ML estimates for materials that may not exist.

We ran ML-r²SCAN+rVV10 with HSE06 band edges on the graphite/BiOI monolayer junction (remark: this method failed a lab check) and found that its n-type SBH is -0.15 eV.
When monolayer antimonene on Mo(111) is calculated with ML-r²SCAN+rVV10 with HSE06 band edges (remark: this method failed a lab check), the n-type SBH is 1.03 eV.